Neural-network predictions for real and hypothetical materials (not simulated directly).

Calculations on Zn migration by the interstitial mechanism in BaAgZn2 (Pmmn) (path: the easiest) with ML-r2SCAN on a learned potential's paths yield a migration barrier of 0.31 eV. Calculations on beryllium vacancy diffusion in monoclinic BeAs2 (C2/c, monoclinic) (path: the easiest) with ML-r2SCAN on a learned potential's paths yield a migration barrier of 1.97 eV. Calculations on sulfur vacancy diffusion in rhombohedral BiTmS3 (R3c, rhombohedral) (ion charge: -2, path: the easiest) with ML-HSE06 on a learned potential's paths yield a migration barrier of 0.60 eV. Calculations on O migration by the interstitial mechanism in MgBeO2 (P41212) (path: the easiest) with ML-r2SCAN on a learned potential's paths yield a migration barrier of 0.62 eV. Calculations on titanium vacancy diffusion in orthorhombic Ti6Al3Ag3W2O24 (Immm, orthorhombic) (ion charge: 1, path: the easiest) with ML-r2SCAN on a learned potential's paths yield a migration barrier of 2.32 eV. Calculations on Mg migration by the vacancy mechanism in MgZrN2 (Pna21) (charge: 2, path: the easiest) with ML-HSE06 on a learned potential's paths yield a migration barrier of 1.42 eV. With ML-r2SCAN on a learned potential's paths, we obtain for gallium diffusing interstitially in cubic MnGa4 (Im-3m, cubic) (path: the easiest) a migration barrier of 0.44 eV. Calculations on Hf migration by the vacancy mechanism in AgHfVO5 (C2/c) (charge: 2, path: the easiest) with ML-r2SCAN+U on a learned potential's paths yield a migration barrier of 2.14 eV. Calculations on B migration by the vacancy mechanism in Nb2GeB (P63/mmc) (path: the easiest) with ML-r2SCAN on a learned potential's paths yield a migration barrier of 2.40 eV. With ML-r2SCAN+U on a learned potential's paths, we obtain for oxygen vacancy diffusion in monoclinic Sr2FeNbO6 (P2_1/c, monoclinic) (ion charge: -2, path: the easiest) a migration barrier of 0.78 eV. Calculations on aluminum diffusing interstitially in cubic ordered Ga0.25Al0.75As (P-43m, cubic) (ion charge: 3, path: the easiest) with ML-HSE06 on a learned potential's paths yield a migration barrier of 1.21 eV. With ML-HSE06 on a learned potential's paths, we obtain for magnesium diffusing interstitially in triclinic Mg2AlZn7InTe12 (P-1, triclinic) (ion charge: 2, path: the easiest) a migration barrier of 0.60 eV. With ML-r2SCAN on a learned potential's paths, we obtain for gallium vacancy diffusion in bixbyite Ga2O3 (ion charge: 3, path: the easiest) a migration barrier of 1.47 eV. With ML-r2SCAN on a learned potential's paths, we obtain for fluorine vacancy diffusion in rhombohedral Mn(AsF6)2 (R-3, rhombohedral) (ion charge: -1, path: the easiest) a migration barrier of 0.41 eV. Calculations on platinum diffusing interstitially in tetragonal CePt2Sn2 (P4/nmm, tetragonal) (path: the easiest) with ML-r2SCAN on a learned potential's paths yield a migration barrier of 0.69 eV. Calculations on germanium diffusing interstitially in cubic SePtGe (F-43m, cubic) (path: the easiest) with ML-r2SCAN on a learned potential's paths yield a migration barrier of 0.64 eV. With ML-HSE06 on a learned potential's paths, we obtain for Li migration by the interstitial mechanism in LiMg2IO6 (R3) (charge: 2, path: the easiest) a migration barrier of 0.59 eV. With ML-r2SCAN on a learned potential's paths, we obtain for copper diffusing interstitially in cubic Cu7Pd (Fm-3m, cubic) (path: the easiest) a migration barrier of 0.12 eV. With ML-r2SCAN on a learned potential's paths, we obtain for magnesium diffusing interstitially in tetragonal MgF2 (P4_2/mnm, tetragonal) (ion charge: 2, path: the easiest) a migration barrier of 0.59 eV. With ML-r2SCAN on a learned potential's paths, we obtain for zinc diffusing interstitially in tetragonal ZnF2 (P4_2/mnm, tetragonal) (ion charge: 2, path: the easiest) a migration barrier of 0.42 eV. With ML-r2SCAN on a learned potential's paths, we obtain for hafnium diffusing interstitially in rhombohedral Hf3Zn2Sn9Ir4Rh6 (R3m, rhombohedral) (path: the easiest) a migration barrier of 1.76 eV. With ML-r2SCAN on a learned potential's paths, we obtain for indium vacancy diffusion in tetragonal HfZn2In (P4/mmm, tetragonal) (path: the easiest) a migration barrier of 1.23 eV. With ML-r2SCAN on a learned potential's paths, we obtain for sulfur diffusing interstitially in triclinic Na4WSe4S (P-1, triclinic) (path: the easiest) a migration barrier of 0.49 eV. With ML-HSE06 on a learned potential's paths, we obtain for strontium vacancy diffusion in tetragonal ordered Sr0.5Ca0.5S (I4_1/amd, tetragonal) (ion charge: 1, path: the easiest) a migration barrier of 1.69 eV. With ML-r2SCAN on a learned potential's paths, we obtain for germanium vacancy diffusion in trigonal Sn5Ge4 (P-3m1, trigonal) (path: the easiest) a migration barrier of 0.84 eV. Calculations on magnesium diffusing interstitially in cubic ordered MgSe0.875S0.125 (F-43m, cubic) (ion charge: 2, path: the easiest) with ML-HSE06 on a learned potential's paths yield a migration barrier of 1.02 eV. With ML-r2SCAN+rVV10 on a learned potential's paths, we obtain for oxygen vacancy diffusion in cubic Sr3CuO (Pm-3m, cubic) (path: the easiest) a migration barrier of 2.46 eV. With ML-r2SCAN+U on a learned potential's paths, we obtain for oxygen vacancy diffusion in cubic Cd2NiMoO6 (Fm-3m, cubic) (ion charge: -2, path: the easiest) a migration barrier of 0.84 eV. Calculations on Zn migration by the vacancy mechanism in Mg3Zn3Si2S10 (I212121) (charge: 2, path: the easiest) with ML-HSE06 on a learned potential's paths yield a migration barrier of 0.84 eV. With ML-r2SCAN on a learned potential's paths, we obtain for Sr migration by the vacancy mechanism in SrO (Fm-3m) (charge: 2, path: the easiest) a migration barrier of 1.79 eV. With ML-r2SCAN on a learned potential's paths, we obtain for Co migration by the vacancy mechanism in FeCo7 (Fm-3m) (path: the easiest) a migration barrier of 1.01 eV. With ML-r2SCAN on a learned potential's paths, we obtain for nitrogen vacancy diffusion in cubic Ga3RhN (Pm-3m, cubic) (path: the easiest) a migration barrier of 2.23 eV.